Estimates from a network trained on simulations for possibly hypothetical materials (not first-principles results)

[ML-r²SCAN] rhombohedral Hf₅C₃N₂ (R3̄m, #166), (101̄4) face: surface energy = 1.87 J/m²
[ML-r2SCAN+rVV10] CaZrO₃(001) (orthorhombic perovskite structure) covered by Mg(0001) (remark: this method failed a lab check): work of separation = 0.95 J/m²
[ML-r²SCAN] orthorhombic titanium tantalum boride TiTaB (Fmmm, #69): shear modulus = 148 GPa
[ML-HSE06] triclinic TiNa₃Te₂ICl₂ (P1, #1): predicted band gap = 1.34 eV
[ML-r²SCAN] Zr2Co2Zn (Immm): energy of formation = -0.24 eV per atom
[ML-r2SCAN+rVV10] trigonal Cs₃As₂Cl₉ (P3̄m1, #164), T/K = 300: isotopically pure lattice thermal conductivity = 0.57 W/(m K)
[ML-r2SCAN with hybrid band edges] BaMgO₂/InAs interface (remark: a learned potential made the glass; this method failed a lab check): electron barrier = 2.82 eV
[ML-r2SCAN with HSE06 band edges] ScAl7N8 (Cm), Nd on Sc's site, in the growth that favours it most (remark: further charges may be stable): formation energy with Fermi level in mid gap = 1.88 eV
[ML-HSE06] layered hexagonal MoMgN₂, magnesium-site rhodium (remark: further charges may be stable): transition level above valence band (+1/0) = 0.11 eV
[ML-HSE06] monoclinic Zr₂Y₂O₂N₂Cl₃F (C2/m, #12): predicted band gap = 3.54 eV
[ML-r²SCAN] LuSi/AlN(0001): interface energy = 1.83 J/m²
[ML-r2SCAN+rVV10] amorphous AlHfTiOx (Al:Hf:Ti = 83:10:7) (remark: a learned potential made the glass): density = 4.09 g/cm³
[ML-r²SCAN] W–Ni glass (83 at.% W and 17 at.% Ni) (remark: a learned potential made the glass): formation energy = 0.35 eV/atom
[ML-r2SCAN+rVV10] cubic CdSe(110) grown on cubic LaSb(100) (remark: this method failed a lab check): work of separation = 0.70 J/m²
[ML-r2SCAN with HSE06 band edges] TiZn3 on Ga2AsP(001) (remark: this method failed a lab check): electron barrier = 0.94 eV
[ML-HSE06 + SOC] Ge₀.₉₃₇₅Sn₀.₀₆₂₅/Si₀.₀₃₁₂₅Ge₀.₉₆₈₇₅ heterostructure (substrate: ZnSe(001)) (remark: this method failed a lab check): electron barrier from the first layer into the second = 0.09 eV
[ML-r2SCAN+rVV10 with HSE06 band edges] CaTiO₃(100) (orthorhombic perovskite structure) covered by Ir(111): electron barrier = 0.51 eV
[ML-r²SCAN] MgZr5Al3 (P63/mcm): shear modulus = 62 GPa
[ML-r2SCAN with HSE06 band edges] LuSi/InAs(100) (remark: this method failed a lab check): electron barrier = -0.57 eV
[ML-r2SCAN+rVV10] Pnma LaRhO3(001) on P-4m2 InGaSb2(001) [zincblende (100)] (remark: this method failed a lab check): work of separation = 1.38 J/m²
[ML-RPBE] monoclinic Y₆C₂NTe₃ (C2/m, #12), (100) face: adsorption energy of H by RPBE = -0.64 eV
[ML-r2SCAN+rVV10] monoclinic lead tin oxide PbSn₇O₁₆ (P2, #3): bulk modulus = 195 GPa
[an ML model of the study of a defect (r2SCAN, against HSE06's band edges)] pyrochlore Ti₂Ho₂O₇, hafnium interstitial (remark: further charges may be stable): defect's formation energy in mid-gap, under the growth that favours it = -0.19 eV
[ML-r²SCAN] Na3Ca9Y3BN11 (C2) (remark: without LO-TO splitting): top optical phonon = 1001 cm⁻¹